These calculated values have been blurred a little, so none is exact.

The approximate r2SCAN meta-GGA prediction for the E_seg (from bulk Si) of B replacing Ge or Si at the interface between Ge and the Si(111) substrate (1.95×10¹⁴ cm⁻²) is -0.55 eV.
The (3+/+) transition level below the conduction band obtained with approximate HSE06 hybrid DFT for a carbon-on-oxygen substitution complexed with a nitrogen-on-oxygen substitution (C_O–N_O) in alpha-quartz SiO2 (remark: C_O–N_O(+3) may not be converged; the host may rearrange around C_O–N_O(+3)) is about 6.4 eV.
As for a carbon-on-aluminum substitution complexed with a carbon-on-oxygen substitution (C_Al–C_O) in alpha-Al2O3 (R-3c) (remark: a level of C_Al–C_O may be missing), the binding energy (C_Al^+ + C_O^2+ → (C_Al–C_O)^3+, positive if bound) with approximate HSE06 hybrid DFT comes out at about 4.07 eV.
Q: What is the approximate HSE06 hybrid DFT migration barrier in all three dimensions for v_Ga-mediated Ti_Ga diffusion in zinc-blende GaP (2- charge state)? A: 2.27 eV.
For the formation energy of a vacancy for v_Mo-mediated Ge_Mo diffusion in bcc Mo, the approximate r2SCAN meta-GGA value is 3.2 eV.
The approximate HSE06 hybrid DFT result for the binding energy (neutral pair from neutral constituents, positive if bound) of a beryllium-on-indium substitution complexed with a selenium-on-phosphorus substitution (Be_In–Se_P) in zinc-blende InP (F-43m) is about 1.99 eV.
